# Learned estimates of DFT results for real and hypothetical materials

ML-DFT (r2SCAN) run on Nb2O5 (Pmmn, No. 59) finished: vibrational Helmholtz energy A_vib at 100 K = 69.5 meV/atom